Fm-3m PrN(100)/Pbca PdS2(001)
functional: ML-r2SCAN+rVV10 with HSE06 band edges
remark: 4f levels left out
valence offset (film less substrate): 0.3 eV